{"compound": "Dy5Y3O12", "space_group": "I2_12_12_1", "method": "ML-r2SCAN and HSE06", "ε_s": 12.6}
{"compound": "FeSb3O9", "space_group": "Cc", "method": "ML-r2SCAN+U, with HSE06's ε∞", "ε_s": 11.8}
{"compound": "VWO4", "space_group": "Cmmm", "method": "ML-PBEsol+U", "ε_s": 29.7}
{"compound": "CsTl3Hg8Cl20", "space_group": "P2_1/m", "method": "ML-r2SCAN+rVV10", "ε_s": 15.5}
{"compound": "AgCuS", "space_group": "Cmcm", "method": "ML-r2SCAN meta-GGA", "ε_s": 13.9}
{"compound": "ScSnTaO6", "space_group": "P42nm", "method": "ML-r2SCAN meta-GGA", "ε_s": 21.5}
{"compound": "CsCl5", "space_group": "C2/m", "method": "ML-r2SCAN and r2SCAN+rVV10", "ε_s": 8.3}
{"compound": "Fe2Ga2S5", "space_group": "P-3m1", "method": "ML-r2SCAN and r2SCAN+rVV10", "ε_s": 11.7}